Machine-learning estimates for real and hypothetical materials (not calculations):

β-AlGaO3/β-AlInxGa1−xO3 (x = 0.25) interface, coherently strained to (001)-oriented β-Al0.5In0.25Ga1.25O3; an ML model of a dielectric-dependent hybrid with spin–orbit coupling (remark: this method failed a lab check); hole barrier from the first layer into the second: 0.04 eV
Gd6TeO12 (space group R-3); ML-DFT (r2SCAN); hole mass: 5.6 m_e